{"compound": "TiVH2", "space_group": "P-3m1, trigonal", "method": "ML-r²SCAN", "daylight transmission at 10 nm thickness [%]": 23}
{"compound": "CaAu9Na2", "space_group": "R-3m", "method": "ML-r²SCAN", "daylight transmission at 10 nm thickness [%]": 43}